Estimated by a model fitted to DFT

surrogate r2SCAN+rVV10 predicts that Fd-3m Fe3O4(100) on P4/nmm LaSF(001) (remark: this method failed a lab check: work of separation) has a work of separation of 1.1 J/m². surrogate r2SCAN+rVV10 gives Cu2ZnSnSe4 (100) [I-4] with a TaC (100) [Fm-3m] overlayer (remark: this method failed a lab check: work of separation) a work of separation of 0.91 J/m². surrogate r2SCAN+rVV10 gives GeTe (100) [Fm-3m] with a FeRh (110) [Pm-3m] overlayer (remark: this method failed a lab check: work of separation) a work of separation of 1.99 J/m². surrogate r2SCAN+rVV10 predicts that Ce (001) bonded to Ti-terminated tetragonal perovskite-structured PbTiO3 (100) (remark: this method failed a lab check: a work of adhesion's change between two substrates) has a work of separation of 2.55 J/m². surrogate r2SCAN+rVV10 gives Ni3Si (110) [Pm-3m] with a ZrSiS (001) [P4/nmm] overlayer a work of separation of 2.33 J/m². surrogate r2SCAN+rVV10 predicts that Fm-3m Ca(100) on Pa-3 PtP2(100) (remark: this method failed a lab check: work of separation) has a work of separation of 2.63 J/m². surrogate r2SCAN+rVV10 predicts that MoO2 (001) [P42/mnm] with a Zr3Al3C5 (0001) [P63/mmc] overlayer has a work of separation of 2.65 J/m². surrogate r2SCAN+rVV10 predicts that MgF2 (100) [P42/mnm] with a Ti8C5 (01-12) [R-3m] overlayer (remark: this method failed a lab check: work of separation) has a work of separation of 0.94 J/m².